Estimates for ideal, clean interfaces

- PtSi (100) [Pnma] covered by Ag (111) [Fm-3m]: estimated r2SCAN+rVV10 work of separation 2.24 J/m^2
- Co (0001) [P6<sub>3</sub>/mmc] covered by Hf<sub>3</sub>AlN (021) [Cmcm]: estimated r2SCAN+rVV10 work of separation 4.52 J/m^2
- TiO<sub>2</sub> (101) [I4<sub>1</sub>/amd] covered by Cr (110) [Im-3m]: estimated r2SCAN+rVV10 (remark: this method failed a lab check: work of separation) work of separation 2.17 J/m^2
- BaO (100) [Fm-3m] covered by CuAl<sub>2</sub> (101) [I4/mcm]: estimated r2SCAN+rVV10 (remark: this method failed a lab check: work of separation) work of separation 1.11 J/m^2
- TiPtGe (110) [F-43m] covered by ZrCoBi (110) [F-43m]: estimated r2SCAN+rVV10 work of separation 4.13 J/m^2
- Im-3m W(100) on Pm-3n Nb3Te(110): estimated r2SCAN+rVV10 work of separation 6.09 J/m^2
- P4132 Mo3Al2C(110) on Pnma CaSnO3(100): estimated r2SCAN+rVV10 (remark: this method failed a lab check: work of separation) work of separation 2.89 J/m^2
- Pd<sub>2</sub>Si (10−11) (Fe2P type) with a Ce (001) overlayer: estimated r2SCAN+rVV10 (remark: this method has passed no lab check, and failed one on pairs that react) work of separation 3.14 J/m^2